Rough figures, taken from calculations and perturbed at random

monoclinic HfO2, complex of In substituting for Hf and a Ta_Hf substitution by approximate HSE06 → +1/0 level relative to the VBM 0.84 eV
hexagonal GaN, Ge-on-Ga substitution paired with one Li atom in place of a host Ga atom at nearest-neighbour distance by approximate HSE06 → (0/-1) level measured from the valence band maximum 1.08 eV